| crystal | space group | functional | static dielectric constant |
|---|---|---|---|
| monoclinic strontium zinc vanadium oxide (SrZnV₂O₇) | No. 14 | ML-DFT-r2SCAN | 10 |